Neural-network predictions for materials that may not exist (not calculations):

crystal & space group & system & theory & remark & result \\
\hline
C₄H₉NO₃ & P2₁2₁2₁, No. 19 & - & ML-r²SCAN+rVV10 & - & hole mass 9.2 m_e \\
AsB₄Nb₆S & Pm, No. 6 & - & ML-r²SCAN+D4 & - & shear modulus 151 GPa \\
Pb₀.₅Sr₀.₅ZrO₃/BaSnO₃ heterojunction grown on KTaO₃(001) & - & - & an ML model of a dielectric-dependent hybrid+SOC & this method failed a lab check & hole barrier from the first layer into the second 1.58 eV \\
a-Si₂₇.₉Sr₇.₇Hf₄.₈O₃₂.₈N₂₆.₈ & - & - & ML-r²SCAN+rVV10 & a learned potential made the glass & formation energy -2.25 eV/atom \\
CrF₈Li₆ & I4/mmm, No. 139 & - & ML-r²SCAN+U and HSE06 & - & static dielectric constant 8.9 \\
a-Sc₂₈Ga₁₂O₆₀ & - & - & ML-r²SCAN with HSE06's shift & a learned potential made the glass; this method failed a lab check & estimated Tauc gap 5.16 eV \\
Os(0001) on PtSi(111) (MnP structure) & - & - & ML-r²SCAN+rVV10 & this method failed a lab check & work of separation 3.74 J/m² \\
ZnS & R3m & Rh on Zn's site & ML-DFT-HSE06 & further charges may be stable & transition level above valence band (+1/0) 0.70 eV \\
a-Zr₁₂.₃Ti₁₁.₃Hf₉.₇O₆₆.₇ & - & - & ML-r²SCAN+rVV10 & a learned potential made the glass & Young's modulus 136 GPa \\
Hf₂Pb₂S₇Sr & Cmc2₁, No. 36 & Sr-on-Pb antisite defect, growth conditions most conducive to defect formation & ML-r²SCAN+rVV10 with HSE06 band edges & further charges may be stable & formation energy with Fermi level in mid gap 0.08 eV \\
Ge₂Mo₂Ni & P4/mbm, No. 127 & neutral Ge vacancy, Ge-rich conditions & ML-DFT-r2SCAN & - & formation energy 0.96 eV \\
a-Hf₂₆.₉Si₁₁O₃₄.₈N₂₇.₃ & - & - & ML-r²SCAN+rVV10 & a learned potential made the glass & formation energy -2.59 eV/atom \\